Rough figures, taken from calculations and perturbed at random

formula & symmetry & system & theory & remark & result \\
\hline
zinc blende BN & - & interstitial Au diffusion, 1+ charge state & approximate DFT-HSE06 & - & three-dimensional migration energy 3.85 eV \\
rhombohedral YOF & - & interstitial W diffusion, 2+ charge state & approximate DFT-r2SCAN & In r2SCAN the search met a form with two or more host atoms on other elements' sites, 3.1 eV under the path's top & (0 0 1) in-plane migration barrier 3.83 eV \\
MoS2 & P63/mmc & Ti migration by the interstitial mechanism, bulk 2H, charge +2, unpaired electrons: 2 & approximate DFT-HSE06 & r2SCAN's barrier changed by -0.16 eV from the smaller supercell to the larger, so it may not be converged in the cell's size & (0 0 1) in-plane migration barrier 0.86 eV \\
Se1 Zn1 & - & interstitial Sb diffusion, 3+ charge state & approximate DFT-r2SCAN & - & three-dimensional migration energy 0.36 eV \\
anatase TiO$_2$ & - & interstitial F diffusion, 1- charge state & approximate DFT-r2SCAN & - & three-dimensional migration energy 0.49 eV \\
corundum Al$_2$O$_3$ & - & interstitial As diffusion, 1- charge state & approximate DFT-r2SCAN & - & three-dimensional migration energy 1.55 eV \\
Al1 As1 & - & interstitial C diffusion, neutral charge state, unpaired electrons: 2 & approximate DFT-r2SCAN & The search reached its limit of time before it had tried every likely hop, so a lower path is likelier than usual; If the spin changes on the way, to 0 unpaired electrons, the barrier in r2SCAN could be as low as 0.93 eV; If the spin changes on the way, to 0 unpaired electrons, the barrier in HSE06 could be as low as 0.80 eV & three-dimensional migration energy 1.1 eV \\
SiC & P63mc & K migration by the interstitial mechanism, 4H, charge +1 & approximate DFT-HSE06 & r2SCAN's barrier changed by -0.42 eV from the smaller supercell to the larger, so it may not be converged in the cell's size; At the highest saddle the closed shell isn't the lowest electronic state & (0 0 1) in-plane migration barrier 2.09 eV \\
hexagonal La$_2$O$_3$ & - & Va$_{O}$-mediated S$_{O}$ diffusion, neutral charge state & approximate DFT-r2SCAN & At the highest saddle the closed shell isn't the lowest electronic state; In r2SCAN a state with 2 unpaired electrons is lower at the lowest form or the saddle, and no path was calculated in it & (0 0 1) in-plane migration barrier 2.86 eV \\
tetragonal SnO & - & Va$_{O}$-mediated N$_{O}$ diffusion, 1- charge state & approximate DFT-HSE06 & In r2SCAN, at the highest saddle, a mostly filled level lies 0.15 eV above the host's conduction edge, so with that method's gap the defect may not hold this charge there & (0 0 1) in-plane migration barrier 1.51 eV \\
GaSb & F-43m & In migration by the vacancy mechanism, zinc-blende, on Ga's site, paired with a vacancy of Ga, charge -3 & approximate DFT-r2SCAN & - & three-dimensional migration energy 1.83 eV \\
rutile SnO$_2$ & - & interstitial Ag diffusion, 2+ charge state, unpaired electrons: 1 & approximate DFT-HSE06 & - & migration energy along [0 0 1] 0.84 eV \\
bulk 2H-WS$_2$ & - & interstitial Zn diffusion, 2+ charge state & approximate DFT-r2SCAN & - & (0 0 1) in-plane migration barrier 0.69 eV \\
cuprite Cu$_2$O & - & interstitial Au diffusion, 1+ charge state & approximate DFT-r2SCAN & The lowest form's or the saddle's largest moves, in the smaller cell and then in HSE06, add up to over 0.8 Å, so HSE06's value is less sure & three-dimensional migration energy 0.17 eV \\
zinc blende ZnS & - & interstitial Sb diffusion, 1+ charge state & approximate DFT-r2SCAN & - & three-dimensional migration energy 0.46 eV \\
Y2O3 & Ia-3 & Al migration by the interstitial mechanism, bixbyite, charge +3 & approximate DFT-r2SCAN & - & three-dimensional migration energy 1.5 eV \\